Every entry in this file is a machine-learned estimate of what the listed functional would return, not a calculated or measured result. Some random noise has been added.

For the ruthenium(0001)-on-titanium dioxide (110) (rutile type) interface carrying magnesium at a coverage of 2/3 ML (remark: this method failed a lab check: a work of adhesion's change between two substrates), the surrogate r²SCAN+rVV10 work of adhesion (energy per area to part the interface into relaxed surfaces, leaving the impurity where the energy is lower) is about 2.71 J/m².
For barium(110)/anti-CdI2-type tantalum hemicarbide (01$\bar{1}$1) with boron at a dose of 2.9e14 cm^-2 between film and substrate (remark: not checked against measurements), the relaxed work of separation expected from surrogate r²SCAN is 2.2 J/m².
Surrogate r²SCAN+rVV10 predicts the impurity-modified work of separation for bismuth(0001) on B-terminated aluminium diboride-type hafnium diboride (0001) with 1.1e15 atoms/cm² of hydrogen trapped beneath the film (remark: this method has passed no lab check, and failed one on pairs that react) to be 0.43 J/m².
The surrogate r²SCAN result for the work of separation (relaxed, with the impurity staying on whichever surface gives the lower energy) of a layer of CuAu(101) on a substrate of tugarinovite-type molybdenum dioxide ($\bar{1}$01) with 3.7e14 atoms/cm² of boron sandwiched between them (remark: not checked against measurements) is about 0.8 J/m².
According to surrogate r²SCAN+rVV10, the relaxed work of separation (cost per unit area of detaching the film, with the impurity on the more favourable face) for an overlayer of nickel(111) on zirconia(001) (baddeleyite type) with oxygen at a dose of 7.5e14 cm^-2 at the buried interface (remark: this method failed a lab check: a work of adhesion's change between two substrates) equals 1.3 J/m².
Going by surrogate r²SCAN, the interfacial work of separation (both surfaces relaxed, impurity retained by the one that binds it more strongly) for the antimony(0001)/B-type pentoxide-type tantalum pentoxide (100) interface after the addition of 2.8e14 atoms/cm² of oxygen (remark: not checked against measurements) should be 0.8 J/m².
We consider the copper(111)/orthorhombic perovskite-type lanthanum gallate (100) interface with 11.7 atoms/nm² of boron (remark: this method failed a lab check: a work of adhesion's change between two substrates), for which the surrogate r²SCAN+rVV10 work of separation (relaxed separated slabs minus the joined interface, per unit area, with the impurity on its preferred side) is 1.61 J/m².
The surrogate r²SCAN+rVV10 data give the work of adhesion (energy per area to part the interface into relaxed surfaces, leaving the impurity where the energy is lower) for tin(100) bonded to zircon-type zirconium silicate (101) with 1.2e15 zirconium atoms per square centimetre in between (remark: this method failed a lab check: a work of adhesion's change between two substrates) as about 1.86 J/m².
We report the surrogate r²SCAN+rVV10 relaxed work of adhesion for an overlayer of gold(001) on MnP-type nickel monosilicide (011) with 1/2 ML of chlorine at the buried interface (remark: this method has passed no lab check, and failed one on pairs that react) as 0.81 J/m².
With surrogate r²SCAN+rVV10, the film-substrate work of separation (including relaxation, with the impurity remaining on the surface where it is more stable) for an overlayer of titanium(0001) on rutile-type tin dioxide (110) with 8.2e14 atoms/cm² of oxygen at the buried interface (remark: this method failed a lab check: a work of adhesion's change between two substrates) is 4.62 J/m².
What does surrogate r²SCAN give for the interfacial work of separation of the sodium(110)-on-bixbyite-type scandium oxide (110) interface carrying an amount of chlorine equivalent to 1 ML (remark: not checked against measurements)? about 0.9 J/m².
The value we adopt for the surrogate r²SCAN work of adhesion (energy per area to part the interface into relaxed surfaces, leaving the impurity where the energy is lower) of nickel monoaluminide (110)/TiO2-terminated cubic perovskite-type strontium titanate (001) with zirconium at a coverage of 0.38 ML between film and substrate (remark: not checked against measurements) is 2.8 J/m².
The relaxed adhesion energy (work per area to split the interface, minimized over which surface keeps the impurity) obtained with surrogate r²SCAN for Al-terminated 211 MAX-type Ti$_2$AlC(0001) coated with zinc(0001), with oxygen at an areal density of 7.1 nm^-2 at the boundary (remark: not checked against measurements) is about 0.3 J/m².
With surrogate r²SCAN, the relaxed adhesion energy (work per area to split the interface, minimized over which surface keeps the impurity) for the gold(111)/FeB-type titanium monosilicide (001) interface after the addition of hydrogen at a dose of 4.2e14 cm^-2 (remark: not checked against measurements) is 1.6 J/m².
